# Output of a DFT surrogate for known or invented materials

1. cobalt containing dissolved vanadium at 850 kelvin: ML-r²SCAN free energy of solute segregation to grain boundaries -0.18 eV
2. monolayer BiOCl on TaN(100): ML-r²SCAN+rVV10 with HSE06 band edges (remark: this method failed a lab check) Schottky barrier Φn -0.64 eV